# Predictions of a model fitted to DFT for possibly hypothetical materials (not simulated directly)

At the ML-r2SCAN level, cubic BaInAuSi₃ [F4̄3m] shows a plasma frequency of 2.92 eV.
At the ML-r2SCAN level, monoclinic Mn₅Cu [C2/m] shows a plasma frequency of 3.54 eV.
At the ML-r2SCAN level, trigonal BaLa₂Sc₁₅Al₆ [P3̄m1] shows a plasma frequency of 1.66 eV.
At the ML-r2SCAN level, hexagonal NiPdB [P6₃mc] shows a plasma frequency of 4.89 eV.
At the ML-r2SCAN level, Y8RhIn3 [P63mc] shows a plasma frequency of 0.72 eV.
At the ML-r2SCAN level, tetragonal Hf₃Ni₂Ru [P4/mmm] shows a plasma frequency of 4.37 eV.
According to ML-r2SCAN, orthorhombic YbAlS₃ [Pna2₁] has a plasma frequency of 0.35 eV.
According to ML-r2SCAN, MgCu6Zn5 [P-3m1] has a plasma energy in r2SCAN of 8.67 eV.
According to ML-r2SCAN, trigonal HfZrZn₂Ga₂ [P3̄m1] has a plasma frequency of 3.96 eV.
At the ML-r2SCAN level, cubic RhNi₄Ga [F4̄3m] shows a plasma frequency of 4.04 eV.
According to ML-r2SCAN, LaIrPdSi2 [I-4m2] has a plasma frequency of 4.19 eV.
At the ML-r2SCAN level, monoclinic Mg₄Cu₂In₅ [P2/m] shows a plasma frequency of 6.60 eV.